Surrogate-model predictions for possibly hypothetical materials (not first-principles results):

Compound; Symmetry; Method; Static ε_r
Li5Co3O8; P1; ML-r²SCAN+U and HSE06; 13
orthorhombic Pb6Ga6Al4S21; Pbca; ML-r2SCAN meta-GGA; 26
Ca4Rh3O3(BO3)3(CO3); P63; ML-r²SCAN+U and HSE06; 10
triclinic HgZnTeSe; P1; ML-r²SCANh; 15
orthorhombic CrNdN3; Pna21; ML-r²SCANh; 32
monoclinic VNaSO3F4; P21/m; ML-r²SCAN+U and HSE06; 5.6
triclinic InAg3Sc2S6; P-1; ML-r2SCAN meta-GGA; 23
zinc-blende calcium selenide; -; ML-r²SCAN+rVV10; 6.0
orthorhombic Cr2MgO6; Amm2; ML-r2SCAN meta-GGA; 6.0
monoclinic LuTaO4 (lutetium tantalate); C2/c; ML-r²SCANh; 18
tetragonal TaGaSr2N4; I-4; ML-HSE06 hybrid DFT; 15
tetragonal AlTaFe2; I4/mmm; ML-r2SCAN meta-GGA; 50